Q: What does ML-HSE06 give for KNaScBO₄ (R3m)?
A: The estimated Eg (direct) is 5.23 eV.

Q: What does ML-HSE06 give for Na₃In₃Bi₂Se₃O₁₈ (P321)?
A: The estimated Eg (direct) is 3.71 eV.

Task: estimate the ML-r²SCAN result for K₂MgGeTe₄ (Pnma).
Answer: estimated Eg (direct) 1.19 eV

Q: What does ML-r²SCAN give for TlRb₂CuF₆ (P2₁/c)?
A: The estimated Eg (direct) is 0.52 eV.

Q: What does ML-r²SCAN+rVV10 give for C₁₆H₁₈NO₃P (P-1)?
A: The estimated Eg (direct) is 3.71 eV.

Q: What does ML-r²SCAN+U give for Na₃NiScVMo₂O₈ (C222)?
A: The estimated Eg (direct) is 1.74 eV.

Task: estimate the ML-r²SCAN+rVV10 result for α-zirconium nitride bromide.
Answer: estimated Eg (direct) 2.20 eV

Task: estimate the ML-r²SCAN+rVV10 result for KMo(PO₄)F₂ (P-1).
Answer: estimated Eg (direct) 1.12 eV

Task: estimate the ML-HSE06 result for AgNi₂FeF₈ (P1).
Answer: estimated Eg (direct) 2.62 eV

Task: estimate the ML-r²SCAN result for Sr₇CaHf₄Ti₄N₁₆ (Cm).
Answer: estimated Eg (direct) 1.32 eV

Task: estimate the ML-r²SCAN+rVV10 result for Ge₂₂H₁₆N₂O₁₂ (P-1).
Answer: estimated Eg (direct) 2.07 eV

Task: estimate the ML-r²SCAN+rVV10 result for LiBaCeTe3 (Cmcm).
Answer: estimated Eg (direct) 0.83 eV

Task: estimate the ML-HSE06 result for La3Zn3AsGe2O14 (P321).
Answer: estimated Eg (direct) 4.88 eV

Task: estimate the ML-r²SCAN result for Y5O2NS4 (C2/m).
Answer: estimated Eg (direct) 2.17 eV

Q: What does ML-HSE06 give for HInSnS₄ (Imma)?
A: The estimated Eg (direct) is 1.65 eV.

Q: What does ML-HSE06 give for Na₃CuO₂ (Ibam)?
A: The estimated Eg (direct) is 2.82 eV.

Q: What does ML-HSE06 give for CuGaGeS₄ (Cmcm)?
A: The estimated Eg (direct) is 2.04 eV.

Q: What does ML-HSE06 give for Ba₃Na₂Li₄Sn₃S₁₂ (P-1)?
A: The estimated Eg (direct) is 3.48 eV.

Task: estimate the ML-HSE06 result for PbCdO₃·H₂O (Amm2).
Answer: estimated Eg (direct) 1.68 eV

Task: estimate the ML-r²SCAN+U result for Ga₂OsO₆ (P4₂/mnm).
Answer: estimated Eg (direct) 0.41 eV

Task: estimate the ML-HSE06+D3 result for ZnMnAs₂S₈ (P4₂/mcm).
Answer: estimated Eg (direct) 1.25 eV

Task: estimate the ML-r²SCAN+rVV10 result for MgAl₂Se₄ (Pbam).
Answer: estimated Eg (direct) 2.46 eV

Task: estimate the ML-HSE06 result for Lu₂Tl₃Ag₅S₅O₂₀ (P23).
Answer: estimated Eg (direct) 4.52 eV

Q: What does ML-HSE06 give for LaSeBr (Pnma)?
A: The estimated Eg (direct) is 2.60 eV.